Within ML-r²SCAN with HSE06 band edges, the YIr–β-Ga2O3(-201) interface (remark: this method failed a lab check) is found to have an n-type barrier height of -0.19 eV.
Sr2YScBi2Sb2 in F-43m was studied in ML-r²SCAN+rVV10, where its K_0 equals 45.0 GPa.
Ta19.8Ti8.1Zr2.1O70 glass was studied in ML-r2SCAN (remark: a learned potential made the glass), where its zero-frequency dielectric constant equals 21.6.
Within ML-r²SCAN+rVV10 with HSE06 band edges, monolayer h-BN on NiSi2(110) (remark: this method failed a lab check) is found to have an n-type barrier height of 3.38 eV.
Within ML-r2SCAN, MgCd2S3 in Imm2 (at 300 K) is found to have a lattice thermal conductivity without isotope scattering of 8.9 W/m-K.
the Pt(111)/CaZrO3(001) interface was studied in ML-r²SCAN+rVV10 with HSE06 band edges, where its n-type barrier height equals 2.64 eV.
Within ML-r²SCAN+rVV10, a neutral Sn vacancy in Cs4SnTe4 in P-43n (Sn-rich) is found to have a formation energy of 2.97 eV.
Within ML-r2SCAN, Ca2PtAg5 in I4/mmm is found to have a rigidity modulus of 27.1 GPa.
Within ML-r2SCAN, Pt2Ni2Sn in P4/mbm is found to have an electrical resistivity at 300 K of 20.0 uOhm cm.
V2Bi2TeSe in C2/m was studied in ML-r²SCAN+rVV10 (remark: without LO-TO splitting), where its highest Γ-point phonon frequency equals 285 cm^-1.
the BaMoO4(001)/Ca3Ti2O7(100) heterojunction was studied in ML-r²SCAN+rVV10 with HSE06 band edges, where its hole barrier from the film into the substrate equals -1.34 eV.
the TiH2–BP(110) interface was studied in ML-r²SCAN with HSE06 band edges (remark: this method failed a lab check), where its n-type barrier height equals 1.13 eV.
Within ML-r2SCAN, RbCaScF6 in Imma is found to have a CBM effective mass of 3.9 m_0.
Within ML-r2SCAN, amorphous Ag oxynitride with 25% N (remark: a learned potential made the glass) is found to have a zero-frequency dielectric constant of 19.1.
Within an ML model of the study of adsorption in HSE06 (starting from r²SCAN's structures), a SmCaO2Cl(010) slab in Pc is found to have an adsorption energy E_ads of CO calculated with the HSE06 hybrid functional of -0.41 eV.
Within ML-r²SCAN with HSE06 band edges, a Li atom occupying a Ca lattice site in CaSc2O4 in Cmcm (remark: further charges may be stable) is found to have a trap level E_t − E_v (0/-) of 0.92 eV.